Compound; Symmetry; Case; Theory; Remark; (+/0) level relative to the valence band maximum [eV]
N₄SiSr₄; #1; N self-interstitial; ML-HSE06; further charges may be stable; 0.9
CaTe₈; #2; substitutional F on the Te site; ML-HSE06; further charges may be stable; 0.2
Bi₃O₂S₃; #139; interstitial H atom; ML-HSE06; further charges may be stable; 0.8
Bi₂O₁₃P₄; #15; substitutional F on the O site; ML-DD-RSH-CAM; further charges may be stable; 5.7